Estimated by a model fitted to DFT

crystal	functional	remark	work of separation [J/m²]
ruthenium diselenide (100) (Pa-3)/strontium zirconate (100) (Pm-3m)	ML-r2SCAN+rVV10	-	0.7
indium arsenide (110) (F-43m)/MgAl2C2(0001) (P-3m1)	ML-r2SCAN+rVV10	-	0.8
tungsten carbide (10-11) (P-6m2)/gold(111) (Fm-3m)	ML-r2SCAN+rVV10	-	3.3
Ir2Si(100) (Pnma)/zinc sulfide (110) (F-43m)	ML-r2SCAN+rVV10	this method failed a lab check: work of separation	1.8
scandium disilicate (010) (C2/m)/hafnium disulfide (0001) (P-3m1)	ML-r2SCAN+rVV10	-	0.4
dimolybdenum carbide (101) (Pbcn)/cesium hexachloroplatinate (111) (Fm-3m)	ML-r2SCAN+rVV10	this method failed a lab check: work of separation	1.5
Ge4As2Te7(0001) (R-3m)/barium orthoplumbate (112) (I4/mmm)	ML-r2SCAN+rVV10	-	0.5
LaZn(111) (Pm-3m)/diplatinum silicide (101) (I4/mmm)	ML-r2SCAN+rVV10	-	2.9
Ag3Sn(100) (Pmmn)/V3Ge(110) (Pm-3n)	ML-r2SCAN+rVV10	-	3.1
Al-terminated aluminium diboride-type aluminum diboride (0001) with a cerium(111) overlayer	ML-r2SCAN+rVV10	this method has passed no lab check, and failed one on pairs that react	2.4
Ti(0001) on V-ended VB2(0001) (aluminium diboride structure)	ML-r2SCAN+rVV10	this method has passed no lab check, and failed one on pairs that react	5
tantalum arsenide (103) (I41md)/ZrW2(110) (Fd-3m)	ML-r2SCAN+rVV10	-	3.6
I4/mmm HfH2(112) on Fd-3m Si(111)	ML-r2SCAN+rVV10	this method failed a lab check: work of separation	2.5
Cmcm ScGe(001) on Cmcm TiSi2(021)	ML-r2SCAN+rVV10	-	2.1
niobium arsenide (101) (I41md)/protactinium(110) (I4/mmm)	ML-r2SCAN+rVV10	-	3.3
palladium diantimonide (111) (Pa-3)/calcium iodide (0001) (P-3m1)	ML-r2SCAN+rVV10	this method failed a lab check: work of separation	0.5
ruthenium(0001) (P63/mmc)/lanthanum yttrium oxide (110) (Pnma)	ML-r2SCAN+rVV10	this method failed a lab check: work of separation	1.4
rhodium(110) (Fm-3m)/ErMg(111) (Pm-3m)	ML-r2SCAN+rVV10	-	4.7
Pnma ZrPtGe(100) on P4/nmm SmSF(001)	ML-r2SCAN+rVV10	this method failed a lab check: work of separation	2.4
magnesium antimonate (101) (P42/mnm)/scandium niobate (010) (P2/c)	ML-r2SCAN+rVV10	-	1.1
HoRh(110) (Pm-3m)/holmium(10-11) (P63/mmc)	ML-r2SCAN+rVV10	-	2.4
Ag3Sn(100) (Pmmn)/ZrRh3(110) (Pm-3m)	ML-r2SCAN+rVV10	-	3.1
ruthenium diphosphide (001) (Pnnm)/silver selenate (001) (Fddd)	ML-r2SCAN+rVV10	-	1.7
Zr5Al3C(10-10) (P63/mcm)/Y3Ge5(001) (Fdd2)	ML-r2SCAN+rVV10	-	2.8
niobium(110) (Im-3m)/tantalum digermanide (10-11) (P6222)	ML-r2SCAN+rVV10	-	3.6
F-43m GaAs(111)B on P63/mmc MoSe2(0001)	ML-r2SCAN+rVV10	-	0.3
Fm-3m NaCl(100) on P-3m1 SrMg2Sb2(0001)	ML-r2SCAN+rVV10	-	0.5
magnesium telluride (10-10) (P63mc)/indium(I) iodide (010) (Cmcm)	ML-r2SCAN+rVV10	-	0.3
MgCu2(111) (Fd-3m)/gallium fluoride (0001) (R-3c)	ML-r2SCAN+rVV10	this method failed a lab check: work of separation	3.4
Pd3S(111) (Cmcm)/tungsten(100) (Im-3m)	ML-r2SCAN+rVV10	-	5.1
PdHg(110) (P4/mmm)/HoTl(110) (Pm-3m)	ML-r2SCAN+rVV10	-	2.2
monazite-type lanthanum phosphate (001) with a gold(111) overlayer	ML-r2SCAN+rVV10	this method failed a lab check: a work of adhesion's change between two substrates	0.6